## CuTi2O4 in Fd-3m
ML-DFT-r2SCAN results
product of electrical resistivity ρ and carrier mean free path λ: 36 ×10⁻¹⁶ Ω m²

## Rh2ZrNi in I4/mmm
ML-DFT-r2SCAN results
reflectance at 650 nm: 54 %

## LiVO2(OH)2 in P-1
ML-r2SCAN+rVV10 shifted to the HSE06 gap results
linear absorption coefficient (direct transitions, 589 nm): 0 per μm

## P14H6Br2S4 in P2_1/c
ML-r2SCAN+rVV10 results
cohesion energy: 3.2 eV per atom

## Sr3Sc4O9 in R-3m, Sc antisite on the Sr site (Sc_Sr)
ML-DFT-HSE06 results
remark: further charges may be stable
(0/+1) level's depth below the conduction band minimum: 0.8 eV

## Zr2Ni2Hg in P4/mbm
ML-DFT-r2SCAN results
interband ε2 at 1.5 eV: 22

## Ag2CdSiSe4 in I-42m
ML-DFT-r2SCAN results
max. phononic bandgap width: 141 cm^-1

## Ba3Fe2O6 in R-3
ML-r2SCAN+U shifted to the HSE06 gap results
predicted absorption threshold measured from the band-gap energy: 0.07 eV

## Y2In5Ge in Pbam
ML-DFT-r2SCAN results
interband ε2 at 0.75 eV: 59

## K2Pt in Imm2
ML-DFT-r2SCAN results
vibrational part of the static dielectric constant: 4.0

## Ba2YGaTe5 in Cmc21, F on Te's site, in the growth that favours it most
ML-r2SCAN+rVV10 with HSE06 band edges results
remark: further charges may be stable
ΔEf(q = +1) with the Fermi energy at the VBM: 0.5 eV

## Ba2Mg7NiSn4Rh in Fm-3m
ML-DFT-r2SCAN results
interband ε2 at 5 eV: 5.5